Machine-learning estimates, not calculations

ML-HSE06 predicts that C on Zr's site next to Sn on Zr's site in baddeleyite (ZrO2) (remark: shallow levels aren't counted) has a ε(+2/+1) − E_V of 0.53 eV. ML-HSE06 gives one Fe atom in place of a host Al atom and the N_i defect side by side in wurtzite AlN (space group P63mc) (remark: shallow levels aren't counted) a transition level above valence band (-1/-2) of 4.07 eV.